tetragonal Nb4PtCu (P4/mcc, No. 124); ML-r²SCAN; resistivity times mean free path along worst axis: 17.0 ×10⁻¹⁶ Ω m²
CaScGe (P4/nmm); ML-r²SCAN; resistivity times mean free path along worst axis: 299 ×10⁻¹⁶ Ω m²
hexagonal LaRh6Sn4 (P-6m2, No. 187); ML-r²SCAN; resistivity times mean free path along worst axis: 26.9 ×10⁻¹⁶ Ω m²
hexagonal LaNNi4 (P-6m2, No. 187); ML-r²SCAN; resistivity times mean free path along worst axis: 28.8 ×10⁻¹⁶ Ω m²
monoclinic Be3VC (C2/c, No. 15); ML-r²SCAN; resistivity times mean free path along worst axis: 31.5 ×10⁻¹⁶ Ω m²
Sc5Ta6Ti9Co10Rh (I-4m2); ML-r²SCAN; resistivity times mean free path along worst axis: 40.1 ×10⁻¹⁶ Ω m²
Ba5Sn2Bi (I4/mcm); ML-r²SCAN; resistivity times mean free path along worst axis: 863 ×10⁻¹⁶ Ω m²
Sr2Lu3Sc3Ge4 (Cmmm); ML-r²SCAN; resistivity times mean free path along worst axis: 93 ×10⁻¹⁶ Ω m²
tetragonal Y15Hf3Si6AgSe12 (I4/mmm, No. 139); ML-r²SCAN; resistivity times mean free path along worst axis: 127 ×10⁻¹⁶ Ω m²
Ba2La7Zr9Zn6Rh2 (C2/m); ML-r²SCAN; resistivity times mean free path along worst axis: 51 ×10⁻¹⁶ Ω m²
Ba4Mg3Ga2 (R3); ML-r²SCAN; resistivity times mean free path along worst axis: 69 ×10⁻¹⁶ Ω m²
monoclinic CrTi3Te6 (C2/m, No. 12); ML-r²SCAN; resistivity times mean free path along worst axis: 99 ×10⁻¹⁶ Ω m²
tetragonal Sr2NiIr3Sn4 (P-4m2, No. 115); ML-r²SCAN; resistivity times mean free path along worst axis: 43.2 ×10⁻¹⁶ Ω m²
monoclinic Cr3As20Ru2 (C2/c, No. 15); ML-r²SCAN; resistivity times mean free path along worst axis: 154 ×10⁻¹⁶ Ω m²
ScCu3Au4 (Immm); ML-r²SCAN; resistivity times mean free path along worst axis: 16.8 ×10⁻¹⁶ Ω m²
trigonal Ca3ZnGeSb4Pd6 (P-3m1, No. 164); ML-r²SCAN; resistivity times mean free path along worst axis: 35.8 ×10⁻¹⁶ Ω m²
orthorhombic Mg3Co2P2 (Cmcm, No. 63); ML-r²SCAN; resistivity times mean free path along worst axis: 83 ×10⁻¹⁶ Ω m²
rhombohedral Sc3AsP6Ru2Rh3 (R-3m, No. 166); ML-r²SCAN; resistivity times mean free path along worst axis: 40.8 ×10⁻¹⁶ Ω m²
tetragonal CeGd2Si2C (P4/mmm, No. 123); ML-r²SCAN; resistivity times mean free path along worst axis: 46.4 ×10⁻¹⁶ Ω m²
rhombohedral Zr4Co3Rh (R-3m, No. 166); ML-r²SCAN; resistivity times mean free path along worst axis: 15.5 ×10⁻¹⁶ Ω m²
tetragonal CaPdIn5 (P4/mmm, No. 123); ML-r²SCAN; resistivity times mean free path along worst axis: 16.5 ×10⁻¹⁶ Ω m²
tetragonal Ir3Ba (P4/mmm, No. 123); ML-r²SCAN; resistivity times mean free path along worst axis: 105 ×10⁻¹⁶ Ω m²
La3Bi2 (P4/mbm); ML-r²SCAN; resistivity times mean free path along worst axis: 57 ×10⁻¹⁶ Ω m²
tetragonal MgNb3Zr4 (P4/mmm, No. 123); ML-r²SCAN; resistivity times mean free path along worst axis: 17.4 ×10⁻¹⁶ Ω m²
orthorhombic Ca2RuCuSn4 (Amm2, No. 38); ML-r²SCAN; resistivity times mean free path along worst axis: 27.8 ×10⁻¹⁶ Ω m²
hexagonal Hf3CS2 (P63/mmc, No. 194); ML-r²SCAN; resistivity times mean free path along worst axis: 43.6 ×10⁻¹⁶ Ω m²
trigonal Mg2NiZn6 (P-3m1, No. 164); ML-r²SCAN; resistivity times mean free path along worst axis: 14.1 ×10⁻¹⁶ Ω m²
rhombohedral CdLaFe2Ge6 (R32, No. 155); ML-r²SCAN+U; resistivity times mean free path along worst axis: 51 ×10⁻¹⁶ Ω m²
tetragonal AcNi2As (I41/amd, No. 141); ML-r²SCAN+rVV10; resistivity times mean free path along worst axis: 49.1 ×10⁻¹⁶ Ω m²
triclinic Cr10C7S12 (P1, No. 1); ML-r²SCAN; resistivity times mean free path along worst axis: 350 ×10⁻¹⁶ Ω m²
trigonal Sr2Ag6In (P-3m1, No. 164); ML-r²SCAN; resistivity times mean free path along worst axis: 21.0 ×10⁻¹⁶ Ω m²
Ba3Au3Sn (C2/m); ML-r²SCAN; resistivity times mean free path along worst axis: 70 ×10⁻¹⁶ Ω m²